| Formula | Space group | Theory | Result |
|---|---|---|---|
| Co8 Na1 Pt6 Si2 Sr2 | #160 | ML-r2SCAN | Js 0.519 T |
| Cr1 Ni1 O2 | #11 | ML-r2SCAN+U | zero-point vibrational energy (ZPVE) 68.3 meV/atom |
| Bi2 O1 S1 Sr5 | #123 | ML-r2SCAN+rVV10 | atomic volume 31.1 A^3/atom |
| F1 K1 Mg1 Nb2 O6 | #9 | ML-r2SCAN | electron effective mass me* along the c direction 1.05 m_e |
| Al6 Mg1 S17 Sn3 Zn4 | #61 | ML-r2SCAN+rVV10 and r2SCAN | m* (hole polaron) 2.60 m_e |
| Cu1 Ni1 Pt1 | #187 | ML-r2SCAN | interband contribution to ε2 at 5 eV 5.46 |
| Ga1 La1 O9 Sb1 Sn1 Y1 | #99 | ML-r2SCAN and HSE06 | abs(dh) 1.89 pC/N |
| Ba1 F8 Mg2 Sr1 | #82 | ML-r2SCAN | vibrational free energy at 1000 K -319 meV/atom |